ML estimates:

ML-r²SCAN run on Al7Zn7CuNi in #225 finished: predicted electronic band gap = 0.0 eV
ML-HSE06+SOC run on InAlAs (In fraction 0.3125)–InGaAs (In fraction 0.25) heterointerface, strained to GaAs (001) (remark: this method failed a lab check) finished: barrier height for holes going from In0.3125Al0.6875As to In0.25Ga0.75As = -0.3 eV
ML-r²SCAN run on Sc6Si3SeS2 in #12, pair of Si_Sc and Sc_Si antisite defects, charge: 0 finished: energy required to interchange two atoms on nearby lattice sites = 5.5 eV
ML-r²SCAN run on amorphous Zn86Si8Ni6 oxide (remark: a learned potential made the glass) finished: total dielectric constant (electronic + ionic) = 12
ML-r²SCAN run on La3Ti2In2N3O7 in P21/m finished: low-frequency dielectric constant = 49
ML-GGA-PBEsol run on ThZn5Ga2P2N10 in #14 finished: G-modulus = 84 GPa
ML-r²SCAN run on amorphous Fe62Co16Nb13P9 (remark: a learned potential made the glass) finished: density ρ = 7.8 g/cm³
ML-r2SCAN with HSE06 band edges run on Ba2AlSbO6 in #87, Li substitutional on Ba (Li_Ba) (remark: further charges may be stable) finished: charge-state transition level (0/-1) referenced to the VBM = 0.7 eV
ML-r2SCAN+rVV10 run on amorphous Hf0.53P0.47O2.23 (remark: a learned potential made the glass) finished: Young's modulus E = 81 GPa
ML-r²SCAN run on amorphous Fe62Zr38 oxynitride with 90% N (remark: a learned potential made the glass) finished: total dielectric constant (electronic + ionic) = 22
ML-r²SCAN run on Ti alloyed with Ba (T = 850 K) finished: free energy of grain boundary segregation = -0.6 eV
an ML model of a dielectric-dependent hybrid+SOC run on SrZrO3/Sr0.5Pb0.5ZrO3 on LaScO3(001) (remark: this method failed a lab check) finished: barrier height for holes going from SrZrO3 to Sr0.5Pb0.5ZrO3 = -1.4 eV
ML-r²SCAN run on YRhMg2 (100) surface in #63 finished: electron work function = 3.4 eV
ML-HSEsol run on ScGa15Te8S32 in #82 finished: predicted electronic band gap = 2.3 eV
ML-r2SCAN+rVV10 run on CsKInSb2 in #62 finished: mean κ_lat at 300 K with no phonon–isotope scattering (r2SCAN phonon BTE) = 0.3 W/m·K
ML-r²SCAN run on Sr5Zn24Cu4 in #221 finished: E_f = -0.2 eV/atom
ML-r2SCAN+rVV10 run on P4Se3 (tetraphosphorus triselenide) in #62, (012) facet finished: E_surf = 0.2 J/m²
ML-r2SCAN, quasi-harmonic to first order run on MgZr2O5 in Cmcm finished: r2SCAN-calculated average linear thermal expansivity at T = 300 K = 6 ×10⁻⁶ K⁻¹
ML-r2SCAN+rVV10 run on PbTiO3(100) (Pm-3m)/V3Si(100) (Pm-3n) (remark: this method failed a lab check) finished: ideal work of separation (W_sep) = 3.1 J/m²
ML-r2SCAN+D3 run on amorphous As39Sb23S38 (remark: a learned potential made the glass) finished: energy of formation = 0.0 eV/atom
ML-r²SCAN run on TmTiNb3B3O10 in #10 finished: compression modulus = 177 GPa
ML-HSE06+SOC run on GaPSb (Sb fraction 0.625)–AlAsSb (Sb fraction 0.3125) heterointerface, strained to In0.8125Ga0.1875P (001) (remark: this method failed a lab check) finished: barrier height for holes going from GaP0.375Sb0.625 to AlAs0.6875Sb0.3125 = 0.6 eV
ML-r2SCAN+rVV10 run on CaAl2S4 (calcium thioaluminate) in #166, temperature: 300 finished: mean κ_lat at 300 K with no phonon–isotope scattering (r2SCAN phonon BTE) = 16 W/m·K
ML-r²SCAN run on amorphous silicon yttrium oxynitride (Y/(Si+Y) = 0.35, N/(N+O) = 0.3) (remark: a learned potential made the glass) finished: energy of formation = -2.6 eV/atom
ML-r2SCAN+rVV10 run on C2/m CoGe(100) on Fm-3m PbSe(110) (remark: this method failed a lab check) finished: ideal work of separation (W_sep) = 1.3 J/m²
ML-r2SCAN+rVV10 run on PtGe2(110) (Pnnm)/BN(100) (F-43m) (remark: this method failed a lab check) finished: ideal work of separation (W_sep) = 1.6 J/m²
ML-r2SCAN+rVV10 with HSE06 band edges run on NiGe(001) (Pnma)/BaO(100) (Fm-3m), coincidence cell 2 (remark: this method failed a lab check) finished: electron injection barrier = 0.7 eV
ML-r²SCAN run on LaCaPd2Zn2 in #164 finished: predicted electronic band gap = 0.0 eV
ML-r2SCAN+rVV10 run on MoC (molybdenum monocarbide) in #38, (001) facet finished: electron work function = 5.2 eV
ML-r²SCAN run on Hf3Zn3Ge6PtO23 in #1 finished: effective mass of a hole (m*h) = 8 m0
ML-r²SCAN run on Li2BiSbO6 (11-1) surface in #13 finished: VBM depth below vacuum = 6.8 eV
ML-r²SCAN run on Ba3Ti2Al3 in #194 finished: plasma energy = 1.8 eV